* triclinic Zr2Mn3Ti(PO4)6 (No. 1): ML-r²SCAN+U shifted to the HSE06 gap optical birefringence at 589 nm 0.120
* rhombohedral Sc3CrO6 (No. 148): ML-r2SCAN Eb (hole polaron) 326 meV
* monoclinic LiSmO2 (No. 14): ML-r2SCAN vibrational free energy at 50 K 61.2 meV/atom
* tetragonal CaAl4Ag8 (No. 139): ML-r2SCAN DOS(EF) 0.290 per eV per atom
* LaGa2 on ZnSe(110): ML-r²SCAN with HSE06 band edges (remark: this method failed a lab check) hole injection barrier 1.73 eV
* trigonal SnAl2Ge2 (No. 164): ML-r2SCAN ε″(633 nm) 28.4
* tetragonal Cs2TlLuF6 (No. 81): ML-r²SCAN shifted to the HSE06 gap Abbe number 44.9
* rhombohedral Li2AlNpO6 (No. 146): ML-r²SCAN shifted to the HSE06 gap direct absorption edge (α = 1 μm⁻¹) 2.96 eV